Crystal & Symmetry & Theory & Result \\
\hline
monoclinic PbCa2Si2Se8 & Cc & ML-DFT-r2SCAN & ion-clamped dielectric constant 6.71 \\
orthorhombic Na3AsS4 & Pmn21 & ML-DFT-r2SCAN & electronic dielectric permittivity ε_el (r2SCAN meta-GGA) 3.66 \\
orthorhombic LiAlTe2 & Pmc21 & ML-DFT-r2SCAN & ion-clamped dielectric constant 5.54 \\
trigonal Be2I3 & P-3m1 & ML-DFT-r2SCAN & electronic dielectric permittivity ε_el (r2SCAN meta-GGA) 4.02 \\